A fitted model's guesses for materials that may not exist.

Within ML-r2SCAN+rVV10 with HSE06 band edges, Mo(110) on ZrO2(100) (polar orthorhombic hafnia structure) is found to have a Schottky barrier height for electrons of 1.4 eV.

Within ML-r2SCAN+U, triclinic Al4V2O11 (space group P-1, No. 2) is found to have a B_0 of 130 GPa.

TiGe2 on α-Ga2O3(0001) was studied in ML-r2SCAN, where its interface energy per unit area equals -1.8 J/m².

Y6MoO12 (space group R-3) was studied in ML-HSE06, where its ion-clamped dielectric constant equals 4.2.

Within ML-r2SCAN, a Ni2Si/AlN(0001) Schottky contact is found to have an interface energy per unit area of 2.4 J/m².

R-3m CdCl2(0001) on R-3m Bi2Se3(0001) was studied in ML-r2SCAN+rVV10 with HSE06 band edges, where its valence band lineup (CdCl2 measured from Bi2Se3) equals -3.0 eV.

Within ML-r2SCAN, Cs2AlHg2BSe3S3 (space group Cmcm) is found to have an effective hole mass of 2.1 m_0.

Within ML-r2SCAN with HSE06's shift, amorphous Zr89Si6Al5 oxide (remark: a learned potential made the glass; this method failed a lab check) is found to have a predicted band gap energy by the Tauc method of 5.1 eV.

Within ML-r2SCAN, a crystalline W3HfN4 electrode on ZrO2 (remark: a learned potential made the glass) is found to have a work of adhesion W_ad for rigid separation of 1.5 J/m².

Li-site Co in cubic Li2O (space group Fm-3m, No. 225) was studied in ML-HSE06 (remark: further charges may be stable), where its (0/+1) level relative to the valence band maximum equals 4.1 eV.

An isolated Ge impurity in cubic Ir (space group Fm-3m, No. 225) was studied in ML-r2SCAN, where its ΔH_sol (elemental solute reference) equals 0.5 eV.

Within ML-r2SCAN+rVV10, an orthorhombic Rb4Na3Zr3TiAgTe12(101) slab (space group I222, No. 23) is found to have an ionization potential of 4.3 eV.